Output of a DFT surrogate for real and hypothetical materials.

crystal, space group, case, functional, formation energy E_f [eV]
K₃PO₄, Pnma, "neutral O vacancy (V_O), O-rich growth conditions", ML-r2SCAN, 5.1
TeO3, P-1, "neutral Te vacancy, Te-rich", ML-r2SCAN+rVV10, 9.8
Y3CuGeS7, P63, "neutral S vacancy, S-rich", ML-r2SCAN, 1.9
CuSrO₃, Pm3̄m, "neutral O vacancy (V_O), O-rich growth conditions", ML-r2SCAN, -0.3
Pd₃CaS₄, Pm3̄n, "neutral S vacancy (V_S), S-rich growth conditions", ML-r2SCAN, 2.6
Ta₃GaN₆, Cm, "neutral N vacancy (V_N), N-rich growth conditions", ML-r2SCAN, 1.9
Sc3Ru2Au, Pmm2, "neutral Sc vacancy, Sc-rich", ML-r2SCAN, 3.2
CuAu4Zn3, P21/m, "neutral Au vacancy, Au-rich", ML-r2SCAN, 0.6